Neither calculated nor measured, every value below is a machine-learned model's estimate of what the named method would find. Some random noise has been added.

For an interface between LaSi2 and SiGe(110) containing one Hf atom in an interstitial position (remark: an idealized interface), the dopant segregation energy (positive if the dopant prefers the semiconductor interior to every interface site) at the estimated r2SCAN level of theory is about -2.6 eV.
The estimated HSE06 prediction for the binding energy (cost of moving the two defects far apart, all species neutral) of the nearest-neighbour configuration of a single F atom replacing O and N occupying one O site in Cu2O (Pn-3m) is 1.39 eV.
Entry for Zn(0001) on C-ended tungsten carbide-type WC(0001) with F at a coverage of 2/3 ML trapped beneath the film (remark: this method has passed no lab check, and failed one on pairs that react): estimated r2SCAN+rVV10 relaxed work of separation = 1.9 J/m².
In the estimated HSE06 description of a complex of one vacancy and three Sn on adjoining lattice sites in germanium (remark: all defects neutral), the total binding energy is about 1.5 eV.
Q: What is the estimated HSE06 pair binding energy (neutral charge states, negative if unbound) for Ge substituting for Mo next to a single Bi atom replacing S in bulk 2H-MoS2? A: 0.5 eV.
The estimated HSE06 number for the neutral binding energy (referenced to the two isolated neutral defects, positive if pairing is favoured) of P occupying one N site and the As-on-N substitution side by side in bulk hexagonal BN is about 0.6 eV.
Here the relaxed work of separation (impurity left on the energetically preferred surface) for the Sb(0001)/rock salt-type KCl(001) interface with S at a dose of 5.1e14 cm^-2 (remark: not checked against measurements) is given by estimated r2SCAN as 0.1 J/m².
Question: For the Cr(110)/CrB-type NbB(111) interface with O at 9.7 atoms per nm² (remark: this method has passed no lab check, and failed one on pairs that react), what is the separation energy per unit area (after relaxation, impurity kept on the side that minimizes the energy) in estimated r2SCAN+rVV10? Answer: 2.16 J/m².
Turning to Cl at an interstitial site and the Re_Ge substitutional defect side by side in Ge (Fd-3m), the estimated HSE06 binding energy (separated minus paired, all defects neutral) amounts to 0.74 eV.
If estimated r2SCAN is used for Sb(0001) in contact with rutile-type TiO2(110) across an interface containing S at an areal density of 4.2 nm^-2 (remark: not checked against measurements), the resulting relaxed work of separation (impurity left on the energetically preferred surface) is about 0.2 J/m².
The short answer is that the estimated r2SCAN+rVV10 work of separation after relaxation for the Sb(0001)/TaN-ended TaN(11-21) (ε-TaN structure) junction incorporating C at 11.4 atoms per nm² (remark: this method has passed no lab check, and failed one on pairs that react) is about 0.3 J/m².
Estimated r2SCAN dopant segregation energy for the In-on-Si substitution at the buried interface of Sr-covered Si(001) (remark: an idealized interface): about -1.71 eV.
Q: What is the estimated r2SCAN+rVV10 interfacial work of separation (both surfaces relaxed, impurity retained by the one that binds it more strongly) for the Ag(111)-on-OsB2(210) (ruthenium diboride structure) interface carrying 1.4e15 atoms/cm² of B (remark: this method has passed no lab check, and failed one on pairs that react)? A: 1.75 J/m².
The binding energy (separated minus paired, all defects neutral) obtained with estimated HSE06 for a monovacancy with the Co interstitial as its nearest neighbour in Si (Fd-3m) is about 3.88 eV.
